Provenance: each value below was estimated by a machine-learned model emulating the named method, and none was calculated or measured. Some random noise has been added.

Surrogate HSE06 | the P_Ga substitutional defect and the V_Ga defect in adjacent positions in the GaN lattice | binding energy (drop in energy from two distant neutral defects to one neutral pair) | 4.40 eV
The surrogate r2SCAN value of the interfacial segregation energy for an interface between Hf3Ge2 and Si(001) containing Zn on a host lattice site (remark: an idealized interface) is -2.1 eV.
Note that the surrogate HSE06 binding energy for the Mn_i defect adjacent to one Si atom in place of a host B atom in cubic BN (remark: all defects neutral) is 0.7 eV.
Checked the surrogate HSE06 defect-pair binding energy (all species neutral, positive for attraction) for ZnO (P63mc) containing Mg on the Zn sublattice and one C atom in an interstitial position as nearest neighbours and got 0.7 eV.
In surrogate HSE06, the total neutral-cluster binding energy associated with the vacancy-centred B4V cluster in germanium is 0.1 eV.
With surrogate HSE06, the pair binding energy for the first-neighbour pair formed by Ru at a site normally held by Ge and Zn substituting for Ge in SiGe (F-43m) (remark: all defects neutral) is 0.1 eV.
